At the ML-r2SCAN+rVV10 with HSE06 band edges level, a film of hexagonal CuAlO₂(101̄0) on MgO(100) shows a valence band offset ΔE_v (positive if lower in MgO) of 1.26 eV.
At the ML-r2SCAN+rVV10 with HSE06 band edges level, a film of ZnCr₂O₄(100) on MoSe₂(0001) shows a valence band offset ΔE_v (positive if lower in MoSe₂) of -2.18 eV.
At the ML-r2SCAN+rVV10 with HSE06 band edges level, a film of ZnSe₂(100) on AlF₃(011̄2) shows a valence band offset ΔE_v (positive if lower in AlF₃) of 6.67 eV.
At the ML-r2SCAN+rVV10 with HSE06 band edges level, a film of Ca₂SiO₄(100) on Si(111), lattice match 4 shows a valence band offset ΔE_v (positive if lower in Si) of -2.99 eV.